ML-r2SCAN+rVV10 gives the WB (110)–Zn (0001) interface (remark: this method failed a lab check) an interfacial cleavage energy of 1.99 J/m².
ML-r2SCAN+rVV10 gives the Sn-terminated SrSnO3 (010)–Ce (111) interface (remark: this method failed a lab check) an interfacial cleavage energy of 3.87 J/m².
ML-r2SCAN+rVV10 gives the TaN-terminated Ta2N (10−11)–Ru (0001) interface (remark: this method failed a lab check) an interfacial cleavage energy of 3.71 J/m².
ML-r2SCAN+rVV10 gives the Nb-terminated NbB2 (0001)–Ni (001) interface (remark: this method failed a lab check) an interfacial cleavage energy of 5.61 J/m².
ML-r2SCAN+rVV10 predicts that the Mo2N (001)–NiAl (110) interface (remark: this method failed a lab check) has an interfacial cleavage energy of 3.04 J/m².
ML-r2SCAN+rVV10 predicts that Sb(0001) on ScPO4(100) (zircon structure) (remark: this method failed a lab check) has an interfacial cleavage energy of 0.29 J/m².
ML-r2SCAN+rVV10 predicts that the Mg-terminated KMgF3 (001)–Ta (110) interface (remark: this method failed a lab check) has an interfacial cleavage energy of 0.62 J/m².
ML-r2SCAN+rVV10 predicts that the PdCoO2 (01−12)–Rh (001) interface (remark: this method failed a lab check) has an interfacial cleavage energy of 2.75 J/m².
ML-r2SCAN+rVV10 predicts that the baddeleyite-type ZrO2 (111)–Al (001) interface (remark: this method failed a lab check) has an interfacial cleavage energy of 1.01 J/m².
ML-r2SCAN+rVV10 gives Mo(110) on Pt2Si(101) (ThH2 structure) (remark: this method failed a lab check) an interfacial cleavage energy of 3.82 J/m².
ML-r2SCAN+rVV10 gives the IrO2 (110)–Pt3Sn (111) interface (remark: this method failed a lab check) an interfacial cleavage energy of 2.08 J/m².
ML-r2SCAN+rVV10 gives TiN(001) on O-ended PtCoO2(0001) (delafossite structure) (remark: this method failed a lab check) an interfacial cleavage energy of 2.96 J/m².
ML-r2SCAN+rVV10 predicts that the BaO (001)–Cd (0001) interface (remark: this method failed a lab check) has an interfacial cleavage energy of 0.65 J/m².
ML-r2SCAN+rVV10 gives the Ti-terminated PbTiO3 (100)–In (101) interface (remark: this method failed a lab check) an interfacial cleavage energy of 0.69 J/m².
ML-r2SCAN+rVV10 predicts that the SnO2 (100)–Li (110) interface (remark: this method failed a lab check) has an interfacial cleavage energy of 3.19 J/m².
ML-r2SCAN+rVV10 gives the CaF2 (110)–Ga (010) interface (remark: this method failed a lab check) an interfacial cleavage energy of 0.37 J/m².
ML-r2SCAN+rVV10 gives V(110) on Pd2Si(0001) (Fe2P structure) (remark: this method failed a lab check) an interfacial cleavage energy of 3.93 J/m².
ML-r2SCAN+rVV10 gives the GaPO4 (01−12)–Au (001) interface (remark: this method failed a lab check) an interfacial cleavage energy of 0.59 J/m².
ML-r2SCAN+rVV10 predicts that the Sb2O3 (100)–TiAl (101) interface (remark: this method failed a lab check) has an interfacial cleavage energy of 0.72 J/m².
ML-r2SCAN+rVV10 gives Pd(111) on NbC(001) (rock salt structure) (remark: this method failed a lab check) an interfacial cleavage energy of 3.15 J/m².
ML-r2SCAN+rVV10 predicts that the LaScO3 (100)–Mg (0001) interface (remark: this method failed a lab check) has an interfacial cleavage energy of 1.00 J/m².
ML-r2SCAN+rVV10 predicts that the BaF2 (110)–Ir (111) interface (remark: this method failed a lab check) has an interfacial cleavage energy of 0.47 J/m².
ML-r2SCAN+rVV10 gives Rh(111) on YAlO3(100) (orthorhombic perovskite structure) (remark: this method failed a lab check) an interfacial cleavage energy of 1.53 J/m².
ML-r2SCAN+rVV10 predicts that the B2O3 (01−11)–K (110) interface (remark: this method failed a lab check) has an interfacial cleavage energy of 0.26 J/m².
ML-r2SCAN+rVV10 predicts that the YTaO4 (010)–RuAl (110) interface (remark: this method failed a lab check) has an interfacial cleavage energy of 0.88 J/m².
ML-r2SCAN+rVV10 predicts that the Li-terminated LiAlO2 (101)–Ag (111) interface (remark: this method failed a lab check) has an interfacial cleavage energy of 0.53 J/m².
ML-r2SCAN+rVV10 gives Co(0001) on VSi-ended V3Si(001) (A15 structure) (remark: this method failed a lab check) an interfacial cleavage energy of 4.42 J/m².
ML-r2SCAN+rVV10 predicts that Ni(111) on Ta2O5(110) (B-type pentoxide structure) (remark: this method failed a lab check) has an interfacial cleavage energy of 1.39 J/m².
ML-r2SCAN+rVV10 predicts that the NiSi2 (111)–Ir (111) interface (remark: this method failed a lab check) has an interfacial cleavage energy of 3.98 J/m².
ML-r2SCAN+rVV10 predicts that the Y2SiO5 (001)–Pb (111) interface (remark: this method failed a lab check) has an interfacial cleavage energy of 0.57 J/m².
ML-r2SCAN+rVV10 gives Re(0001) on SrMoO4(001) (scheelite structure) (remark: this method failed a lab check) an interfacial cleavage energy of 1.08 J/m².
ML-r2SCAN+rVV10 predicts that the BeO (11−20)–Pd (001) interface (remark: this method failed a lab check) has an interfacial cleavage energy of 0.91 J/m².